TiN(001) on SrO-ended SrTiO3(001) (cubic perovskite structure) by ML-r²SCAN+rVV10 (remark: this method failed a lab check) → ideal work of separation (W_sep) 0.8 J m⁻²
NiCo (R-3m, #166) by ML-r²SCAN → modulus of rigidity (G) 102 GPa
RuPd6V (P4/mmm, #123) by ML-r²SCAN → compression modulus 194 GPa
In2Sr3N4 (C2/c, #15) by ML-r²SCAN+rVV10 → hole eff. mass 0.9 m₀